Surrogate-model predictions

GaN, interstitial Ni atom complexed with an interstitial F atom (Ni_{i}–F_{i}) by surrogate HSE06 (remark: shallow levels aren't counted) -> trap level E_t − E_v (0/+) 1.3 eV
monoclinic HfO2 (P21/c), Se on O's site next to Y on Hf's site by ML-predicted HSE06 (remark: shallow levels aren't counted) -> trap level E_t − E_v (3+/5+) 0.98 eV
wurtzite AlN (P63mc), Ag on Al's site next to Ga on Al's site by ML-predicted HSE06 (remark: shallow levels aren't counted) -> trap level E_t − E_v (0/+) 0.39 eV
β-Ga2O3, As incorporated on the Ga sublattice complexed with Al incorporated on the Ga sublattice (As_{Ga}–Al_{Ga}) by estimated HSE06 (remark: shallow levels aren't counted) -> trap level E_t − E_v (0/2+) 2.9 eV
4H-SiC, interstitial N atom complexed with Al incorporated on the C sublattice (N_{i}–Al_{C}) by ML-HSE06 (remark: shallow levels aren't counted) -> trap level E_t − E_v (+/2+) 0.98 eV
AlAs, As vacancy complexed with Re incorporated on the Al sublattice (V_{As}–Re_{Al}) by ML-HSE06 (remark: shallow levels aren't counted) -> trap level E_t − E_v (2-/-) 1.96 eV
rutile TiO2, interstitial N atom complexed with Sr incorporated on the Ti sublattice (N_{i}–Sr_{Ti}) by ML-predicted HSE06 (remark: shallow levels aren't counted) -> trap level E_t − E_v (-/0) 1.57 eV
ZnO, Si incorporated on the Zn sublattice complexed with C incorporated on the Zn sublattice (Si_{Zn}–C_{Zn}) by surrogate HSE06 (remark: shallow levels aren't counted) -> trap level E_t − E_v (+/2+) 2.32 eV
ZnSe, Ti incorporated on the Zn sublattice complexed with Si incorporated on the Zn sublattice (Ti_{Zn}–Si_{Zn}) by surrogate HSE06 (remark: shallow levels aren't counted) -> trap level E_t − E_v (0/2+) 2.03 eV
diamond (C), interstitial Cl atom complexed with an Al substitutional (Cl_{i}–Al_{C}) by surrogate HSE06 (remark: shallow levels aren't counted) -> trap level E_t − E_v (0/+) 0.53 eV
Si, interstitial Co atom complexed with a Se substitutional (Co_{i}–Se_{Si}) by ML-predicted HSE06 (remark: shallow levels aren't counted) -> trap level E_t − E_v (+/2+) 0.12 eV
monoclinic ZrO2 (P21/c, no. 14), Y incorporated on the Zr sublattice complexed with S incorporated on the O sublattice (Y_{Zr}–S_{O}) by ML-HSE06 (remark: shallow levels aren't counted) -> trap level E_t − E_v (3+/5+) 1.18 eV
cubic BN, Li incorporated on the B sublattice complexed with Be incorporated on the B sublattice (Li_{B}–Be_{B}) by estimated HSE06 (remark: shallow levels aren't counted) -> trap level E_t − E_v (0/+) 0.15 eV
2H-MoS2 (P63/mmc), Ag on Mo's site next to Ca on Mo's site by ML-HSE06 (remark: shallow levels aren't counted) -> trap level E_t − E_v (2-/-) 0.79 eV
alpha-Al2O3, Ge incorporated on the Al sublattice complexed with As incorporated on the Al sublattice (Ge_{Al}–As_{Al}) by ML-predicted HSE06 (remark: shallow levels aren't counted) -> trap level E_t − E_v (3-/-) 6.32 eV
MgO, interstitial Be atom complexed with an O-on-Mg antisite (Be_{i}–O_{Mg}) by ML-estimated HSE06 (remark: shallow levels aren't counted) -> trap level E_t − E_v (2-/-) 5.31 eV